Estimates, from a fitted model

# ML-estimated band gap [eV]
Cs$_2$Mo$_3$Se$_3$O$_{16}$ is 3.18
CsLi$_3$Ta$_2$Te$_3$Se$_4$ is 1.07
Tl2GeS3 is 2.09
In$_{0.95}$Pd$_{0.05}$As is 0.64
Gd$_2$SnO$_5$ (Pbam) is 4.64
Si4Se9 is 1.74
Ba$_2$MnAg$_{1.854}$Se$_{1.9}$S$_{0.1}$O$_2$ is 1.22
Ag$_3$Sb$_{0.3}$As$_{0.7}$O$_3$ (R3c) is 2.39